compound, symmetry, functional, result
KSrNi2(BO3)2F, P-31c, ML-DFT (r2SCAN), largest phonon band gap 254 1/cm
Gd-Cr-Zn compound GdCr4Zn8, I4/mmm, ML-DFT (r2SCAN), magnetic polarization J 0.008 T